Predictions of a model fitted to DFT (not first-principles results).

Formula; Functional; Remark; Interfacial work of separation [J m-2]
Ba (110) bonded to ZnWO₄ (010) (wolframite structure); ML-r2SCAN+rVV10; this method failed a lab check; 1.55
Ag (001) bonded to Al-ended LiAlO₂ (101) (γ-LiAlO2 structure); ML-r2SCAN+rVV10; this method failed a lab check; 0.97
CoAl (110) bonded to TaN (101̄1) (ε-TaN structure); ML-r2SCAN+rVV10; this method failed a lab check; 3.20
Os (0001) bonded to B-ended MgB₂ (101̄4) (aluminium diboride structure); ML-r2SCAN+rVV10; this method failed a lab check; 3.56
TiN (001) bonded to PtCoO₂ (011̄2) (delafossite structure); ML-r2SCAN+rVV10; this method failed a lab check; 2.16
Sb (0001) bonded to ZnO (112̄0) (wurtzite structure); ML-r2SCAN+rVV10; this method failed a lab check; 0.56
Ca (001) bonded to TiN (001) (rock salt structure); ML-r2SCAN+rVV10; this method failed a lab check; 1.14
Cu (111) bonded to TiSi₂ (010) (C54 structure); ML-r2SCAN+rVV10; this method failed a lab check; 3.07